Estimated by a model fitted to DFT

alpha-quartz SiO2 [P3221], C in place of one Si atom next to Y substituting for Si / ML-predicted HSE06 / stabilization energy of the pair in C_Si(+1) + Y_Si(+1) → C_Si–Y_Si(+2): 0.99 eV
monoclinic HfO2, Cu on Hf's site next to S on O's site / ML-predicted HSE06 / pair binding energy (Cu_Hf(-1) + S_O(0) → Cu_Hf–S_O(-1)): 2.82 eV
4H-SiC, Ga_C-Mn_C pair / estimated HSE06 / defect-pair binding energy for Ga_C(0) + Mn_C(+1) → Ga_C–Mn_C(+1): 0.94 eV
c-Si, interstitial Li atom adjacent to an interstitial Li atom / ML-HSE06 / binding energy (positive if they attract) (Fermi level at mid-gap): -0.39 eV
α-Al2O3, Sn at an Al site beside Al replacing an O atom / surrogate HSE06 / reaction energy gain for Al_O(-1) + Sn_Al(+1) → Al_O–Sn_Al(0): 2.35 eV
c-BN, hafnium atom occupying a boron site paired with a copper atom at an interstitial site / surrogate HSE06 / binding energy for E_F pinned at the valence band's top: -0.93 eV
monoclinic ZrO2, Hf occupying one Zr site next to P at a site normally held by O / ML-estimated HSE06 (remark: shallow levels aren't counted) / transition level above valence band (+5/+3): 2.22 eV
GaN [P63mc], Mo migration by the interstitial mechanism, wurtzite, charge +4 / surrogate r2SCAN / hopping barrier for long-range diffusion: 1.77 eV
ZnO [P63mc], substitutional I on the O sublattice diffusing with a O vacancy, q = +3, wurtzite / ML-estimated r2SCAN / migration barrier: 1.95 eV
GaAs [F-43m], Nb hopping via vacancies, zinc-blende, on Ga's site, paired with a vacancy of Ga, charge -1 / ML-predicted HSE06 / activation energy for migration: 2.09 eV